Approximate values from a learned model for possibly hypothetical materials (not simulated directly).

| crystal | space group | case | method | valence band maximum below the vacuum level [eV] |
|---|---|---|---|---|
| Na3NSeO3 | R3c | (11-20) surface, from the bulk band edges | ML-HSE | 5.33 |
| FeAs3O9 | C2221, orthorhombic | (100) surface plane, from the bulk band edges | ML-r²SCAN | 9.59 |
| Rb6I5Cl | C2/m | (100) surface, from the bulk band edges | ML-r²SCAN+rVV10 | 5.74 |
| MgGa2GeN4 | I-42m, tetragonal | (102) surface plane, from the bulk band edges | ML-r²SCAN | 5.93 |
| GeNbSbO6 | P3, trigonal | (0001) surface plane, from the bulk band edges | ML-HSE | 6.12 |
| Cs2LiGdI6 | Cc | (22-1) surface, from the bulk band edges | ML-r²SCAN+rVV10 | 6.20 |
| CaTeO3 | Pbca, orthorhombic | (100) surface plane, from the bulk band edges | ML-r²SCAN | 5.96 |
| CrO3 | C2/c, monoclinic | (10-1) surface plane, from the bulk band edges | ML-HSE | 9.62 |
| Cs2LiPO4 | F-43m, cubic | (211) surface plane, from the bulk band edges | ML-r²SCAN | 4.56 |
| Ca4TiSnTeO10 | C2/c, monoclinic | (100) surface plane, from the bulk band edges | ML-r²SCAN | 4.47 |
| BaCaNb3VO12 | P-1, triclinic | (1-21) surface plane, from the bulk band edges | ML-r²SCAN | 7.67 |
| Cs3OsH7 | Fmm2 | (010) surface, from the bulk band edges | ML-r²SCAN | 3.03 |
| InBO3 | C2/c, monoclinic | (100) surface plane, from the bulk band edges | ML-HSE | 7.98 |
| La2HfVN5 | Cmc21, orthorhombic | (010) surface plane, from the bulk band edges | ML-r²SCAN | 5.13 |
| Sr2SiS4 | Fddd, orthorhombic | (010) surface plane, from the bulk band edges | ML-HSE | 6.67 |
| AgZn2AlS4 | I-4, tetragonal | (101) surface plane, from the bulk band edges | ML-r²SCAN | 6.17 |
| RaCrO4 | P21/c, monoclinic | (001) surface plane, from the bulk band edges | ML-r²SCAN | 7.20 |
| Ca2SnRhO6 | C2/m, monoclinic | (101) surface plane, from the bulk band edges | ML-HSE | 6.38 |
| Al2SbAsO8 | P2, monoclinic | (110) surface plane, from the bulk band edges | ML-r²SCAN | 8.69 |
| Sr2YBiSe5 | Cm, monoclinic | (010) surface plane, from the bulk band edges | ML-r²SCAN+rVV10 | 5.24 |
| KHGe2O5 | Pnma, orthorhombic | (011) surface plane, from the bulk band edges | ML-r²SCAN | 6.58 |
| KNaTiF6 | Pna21, orthorhombic | (100) surface plane, from the bulk band edges | ML-HSE | 10.06 |
| YMg3AsP2 | P21/m, monoclinic | (001) surface plane, from the bulk band edges | ML-r²SCAN | 4.07 |
| H3PO4 | R3, rhombohedral | (11-20) surface plane, from the bulk band edges | ML-r²SCAN+U | 8.52 |